Formula	Symmetry	Case	Theory	Remark	Result
In2B	I4/m	(310) slab	ML-DFT (r2SCAN)	-	surface energy σ 0.4 J/m^2
Ta2Ni/β-Ga2O3 (100)	-	-	ML-DFT (r2SCAN)	-	interfacial energy γ -0.7 J/m^2
non-crystalline N-Ti-Cu-Mg (22 at.% Ti, 20 at.% Cu and 12 at.% Mg, balance N)	-	-	ML-DFT (r2SCAN)	a learned potential made the glass	mass per unit volume 4.7 g/cm^3
amorphous B58Ba25Si17 oxynitride with 14% N	-	-	ML-r²SCAN+rVV10	a learned potential made the glass	mass per unit volume 3.4 g/cm^3
ZrRu/Si (110), with Er segregated at the interface	-	-	ML-DFT (r2SCAN)	-	interfacial energy γ 0.1 J/m^2
t-ZrO2 (001) grown on cubic ErNiSb (110), coincidence cell 2	-	-	ML-r²SCAN+rVV10 with HSE06 band edges	4f levels left out	valence band lineup (film measured from the substrate) -4.5 eV
cubic SrTiO3 (110) grown on tetragonal SnO2 (100)	-	-	ML-r²SCAN+rVV10 with HSE06 band edges	-	valence band lineup (film measured from the substrate) 0.6 eV
Ir3Pb deposited on SiO2	-	-	ML-DFT (r2SCAN)	a learned potential made the glass	W_sep (unrelaxed) 0.1 J/m^2
P6/mmm ThNi2(0001) on Fdd2 Ag2O3(010)	-	-	ML-r²SCAN+rVV10 with HSE06 band edges	this method failed a lab check	φ_Bn 0.2 eV
bilayer CaThI6	-	-	ML-r²SCAN+rVV10	this method failed a lab check	W_sep 0.23 J/m^2
TiCu2	Cm	-	ML-DFT (r2SCAN)	-	room-temperature resistivity 31 μΩ-cm
Cs3Rb3Ni3As2P4	C2	-	ML-DFT (r2SCAN)	-	static dielectric constant κ 11
amorphous Si44Mo38O18 oxynitride with 47% N	-	-	ML-DFT (r2SCAN)	a learned potential made the glass	static dielectric constant 12
Y6PtBr10	P-1	-	ML-r²SCAN+rVV10	without LO-TO splitting	highest phonon wavenumber at q = 0 (without LO–TO splitting) 225 cm^-1
AgSnO(PO4)	P-1	-	ML-DFT (r2SCAN)	-	G 40 GPa
ZrTiO4 (zirconium titanate)	I41md	(100) slab	ML-DFT (r2SCAN)	-	VBM depth below vacuum 7.6 eV